Calculated results with some random noise added

approximate HSE06 gives an O vacancy beside Sc on the Hf site in monoclinic HfO2 a binding energy (positive if they attract) (between neutral defects) of 4.18 eV.